cubic Ti₃AlC(100) on tetragonal InGaP₂(001) [zincblende (100)] was studied in ML-r²SCAN+rVV10 (remark: this method failed a lab check), where its ideal work of separation equals 2.46 J/m².
Within ML-r²SCAN+rVV10, tetragonal LuVO₄(100) on trigonal Tm₂O₂S(01-11) (remark: this method failed a lab check) is found to have an ideal work of separation of 1.06 J/m².
Within ML-r²SCAN+rVV10, orthorhombic PtSi(100) on cubic BaNbO₃(100) (remark: this method failed a lab check) is found to have an ideal work of separation of 2.19 J/m².
Fm-3m Cu(110) on P21/c Ba2Bi2O5(100) was studied in ML-r²SCAN+rVV10 (remark: this method failed a lab check), where its ideal work of separation equals 1.05 J/m².
Within ML-r²SCAN+rVV10, Cmce CoGe2(110) on P63/mmc Ru(10-11) (remark: this method failed a lab check) is found to have an ideal work of separation of 4.26 J/m².
cubic CaS(100) on tetragonal BiOCl(001) was studied in ML-r²SCAN+rVV10 (remark: this method failed a lab check), where its ideal work of separation equals 0.35 J/m².
Within ML-r²SCAN+rVV10, cubic ThN(111) on cubic TaN(100), fit 2 (remark: this method failed a lab check) is found to have an ideal work of separation of 2.80 J/m².
Within ML-r²SCAN+rVV10, P63/mmc LiNbO2(0001) on P212121 BeO2H2(001) (remark: this method failed a lab check) is found to have an ideal work of separation of 0.78 J/m².